Properties predicted by machine learning for known or invented materials (not calculations).

Task: estimate the ML-r2SCANh result for CN5Na3 [Pm-3m] (remark: without LO-TO splitting).
Answer: top zone-centre optical mode 2137 1/cm

Q: What does ML-r2SCAN give for a single Al ↔ Ru site swap in Al2O7Ru2 [P-1] (charge: 0)?
A: The defect formation energy E_form of a closely spaced antisite pair is 0.53 eV.

Task: estimate the ML-r2SCAN result for 33.6Y2O3·40.3SiO2·15.7Al2O3·10.4TiO2 glass (remark: a learned potential made the glass).
Answer: estimated band gap including tail states 3.65 eV

Task: estimate the ML-r2SCAN result for Ag20LaTi2 [Fd-3m].
Answer: ΔHf -0.02 eV per atom

Task: estimate the ML-r2SCAN+rVV10 result for amorphous La42Te42Si16 oxynitride with 13% N (remark: a learned potential made the glass).
Answer: formation energy per atom -2.40 eV per atom

Task: estimate the ML-r2SCAN result for the AlP(110)–Cu3Se2 interface.
Answer: energy per unit interface area 0.57 J m⁻²

Q: What does ML-r2SCAN+U give for the (11-20) surface of Sc2AlCrO6 [R3] (from the bulk band edges)?
A: The valence band maximum below the vacuum level is 6.35 eV.

Q: What does ML-r2SCAN+rVV10 give for PbS2 [P63/mmc]?
A: The electron effective mass m* is 0.32 m_e.